1. monoclinic Y₄SiTe₃ (space group No. 13): ML-HSE predicted band gap 0.00 eV
2. tetragonal BiZr₄Sn₈ (space group No. 88), neutral vacant bismuth site (Va(Bi)), Bi-rich: ML-r²SCAN E_form 1.49 eV
3. Li2CrO4 (space group Pmn21): ML-r²SCAN clamped-ion dielectric permittivity ε(∞) 3.02
4. Ta3B4 on AlN(10-10): ML-r²SCAN interface energy E_int 2.82 J m⁻²
5. RbNi4(PO4)3 (space group Pnnm), (010) surface, from the bulk band edges: ML-r²SCAN IP 6.24 eV
6. TiRh3 on AlGaAs2(001): ML-r²SCAN interface energy E_int 0.35 J m⁻²
7. rhombohedral IrInS₂ (space group No. 166): ML-HSE predicted band gap 0.07 eV
8. (103)-oriented tetragonal Ca₃Fe₂O₆ surface (space group No. 139), from the bulk band edges: ML-HSE IP 4.64 eV
9. Ba3Ga2O6 (space group I4/mmm), neutral Ga vacancy, Ga-rich: ML-r²SCAN E_form 6.93 eV
10. Nb5Si3 on CdSe(000-1): ML-r²SCAN with HSE06 band edges (remark: this method failed a lab check) electron Schottky barrier 0.10 eV
11. orthorhombic CsAg₂SeF (space group No. 33): ML-r²SCAN predicted band gap 1.41 eV
12. hexagonal MgPd₂In (space group No. 194), In and Pd on each other's sites, charge: 0: ML-r²SCAN formation energy of a pair of neighbouring anti-site defects 1.35 eV
13. cubic Mg₂PdIn (space group No. 221): ML-r²SCAN shear modulus μ 25.3 GPa
14. TiAl(101) on HfO2(110) (polar orthorhombic hafnia structure): ML-r²SCAN+rVV10 with HSE06 band edges electron Schottky barrier 1.84 eV
15. LiSm2YTe5 (space group Fddd), Li vacancy: ML-HSE (remark: further charges may be stable; 4f levels left out) transition level ε(0/-) measured from the VBM 0.00 eV
16. L12-ordered CuAu₃(111)/rhombohedral Ge₄As₂Te₇(0001) contact: ML-r²SCAN+rVV10 with HSE06 band edges (remark: this method failed a lab check) electron Schottky barrier 0.09 eV
17. monoclinic KCdMnCl₅ (space group No. 15): ML-r²SCAN+U+rVV10 predicted band gap 3.81 eV
18. (111̄)-oriented monoclinic LaAgTe₂ surface (space group No. 14): ML-r²SCAN IP 5.12 eV
19. fluorite-type PbF₂(111)/Ce(001) interface: ML-r²SCAN+rVV10 with HSE06 band edges electron Schottky barrier 1.64 eV
20. Cs2ZnGeTe4 (space group I-42m): ML-r²SCAN+rVV10 m_e* 0.39 m₀
21. P dissolved in Co (hcp) at 550 K: ML-r²SCAN free energy of solute segregation to grain boundaries -0.80 eV
22. trigonal LaRhIrO₆ (space group No. 163): ML-r²SCAN (remark: without LO-TO splitting) highest optical phonon frequency at Γ 689 1/cm
23. Ba2DyHfPbCl13 (space group P-1), (01-1) surface, from the bulk band edges: ML-HSE (remark: 4f levels left out) IP 8.11 eV
24. amorphous Ta0.9Sr0.1O2.35 on 4H-SiC: ML-r²SCAN with hybrid band edges (remark: a learned potential made the glass; this method failed a lab check) conduction band lineup (Ta₀.₉Sr₀.₁O₂.₃₅ measured from 4H-SiC) 0.34 eV
25. (001)-oriented monoclinic OsReAs₂ surface (space group No. 4): ML-r²SCAN surface energy σ 1.41 J m⁻²
26. triclinic Ag₂Ti₁₂O₂₅ (space group No. 1): ML-HSE clamped-ion dielectric permittivity ε(∞) 4.78
27. Ir(001) on Sc2Si2O7(110) (thortveitite structure): ML-r²SCAN+rVV10 (remark: this method failed a lab check) ideal work of separation (W_sep) 1.25 J m⁻²
28. amorphous Fe–Ta–B (61 at.% Fe, 14 at.% Ta and 25 at.% B): ML-r²SCAN (remark: a learned potential made the glass; the modulus is about 15% above a fully relaxed glass's) elastic modulus (E) 190 GPa
29. Cd₃Fe/amorphous Al₂O₃ interface, interfacial oxygen 2 nm⁻²: ML-r²SCAN (remark: a learned potential made the glass; this method failed a lab check) EWF 4.48 eV
30. monoclinic BiMoSbO₆ (space group No. 5): ML-r²SCAN clamped-ion dielectric permittivity ε(∞) 5.61
31. orthorhombic YPbGe₂ (space group No. 63): ML-r²SCAN formation energy -0.38 eV per atom
32. CoHfS3 (space group R-3): ML-r²SCAN+U shear modulus μ 40.1 GPa